Q: What does ML-HSE06 give for triclinic NH₃OF₄ (space group P1)?
A: The predicted band gap is 5.31 eV.